A fitted model's guesses for real and hypothetical materials (not calculations):

Y5CuO8 [F-43m] | ML-r2SCAN meta-GGA | stabilisation energy of the hole polaron 452 meV
Ba5P2S2 [C2/m] | ML-r2SCAN meta-GGA | stabilisation energy of the hole polaron 79 meV